Predictions of a model fitted to DFT (not simulated directly)

hexagonal Mg₄N₂O₉ (P6₃/m, No. 176), (0001)-oriented surface, from the bulk band edges
functional: ML-r²SCAN
ionization energy: 6.9 eV

orthorhombic CuBa₂NaAs₂ (Pmmn, No. 59)
functional: ML-DD-RSH-CAM with spin-orbit coupling
predicted band gap: 1.0 eV